Approximate values: calculated results with some random noise added.

For the Zr-O pair (Zr_Hf–O_i) in monoclinic HfO2, the metastable E(-1/-2) - E_VBM expected from approximate HSE06 is about 1.74 eV.
The approximate r2SCAN number for the metastable E(0/-1) - E_VBM of H at an interstitial site (H_i) in zinc blende InP (F-43m) is about 0.86 eV.
The approximate HSE06 prediction for the metastable E(0/-1) - E_VBM of the N-O pair (N_i–O_i) in 4H-SiC (remark: N_i–O_i can rearrange into a lower defect) is 0.89 eV.
We consider the Sc-H pair (Sc_Al–H_i) in wurtzite AlN (P6_3mc), for which the approximate r2SCAN metastable E(+1/0) - E_VBM is about 3.83 eV.
Next is the N-Y pair (N_O–Y_Zr) in HfZrO4 (Pc, an ordered alloy) (remark: the host may rearrange around N_O–Y_Zr(+6); N_O–Y_Zr(+6) may not be converged), where approximate r2SCAN puts the metastable E(+6/+5) - E_VBM at 0.2 eV.
The metastable E(-1/-2) - E_VBM obtained with approximate r2SCAN for the Ca-Si pair (Ca_Hf–Si_Hf) in monoclinic HfO2 is about 0.66 eV.
For the C-W pair (C_O–W_Hf) in monoclinic HfO2 (P2_1/c) (remark: the host may rearrange around C_O–W_Hf(+7); C_O–W_Hf(+7) may not be converged; C_O–W_Hf can rearrange into a lower defect), the metastable E(+7/+6) - E_VBM expected from approximate HSE06 is 1.22 eV.
The table lists the approximate r2SCAN metastable E(+4/+3) - E_VBM for C substituting for O (C_O) in rutile SnO2 (remark: C_O(+4) may not be converged; the host may rearrange around C_O(+4)) as 0.70 eV.
[approximate r2SCAN] The metastable E(0/-1) - E_VBM for the Ca-H pair (Ca_Al–H_i) in wurtzite AlN (P6_3mc) is about 5.0 eV.
When the Si-Te pair (Si_Ga–Te_P) in zinc blende GaP is treated with approximate HSE06, the metastable E(+1/0) - E_VBM is 0.90 eV.
For the C-Ti pair (C_Al–Ti_Al) in alpha-Al2O3, the approximate r2SCAN metastable E(+2/+1) - E_VBM is about 3.34 eV.
The approximate r2SCAN functional places the metastable E(-1/-2) - E_VBM for the Sn-vacancy pair (Sn_Ga–V_Ga) in InGaZnO4 (P2/m, an ordered alloy) at about 0.23 eV.
At the approximate r2SCAN level, the metastable E(+1/0) - E_VBM for the Ca-S pair (Ca_Hf–S_O) in monoclinic HfO2 is 1.69 eV.
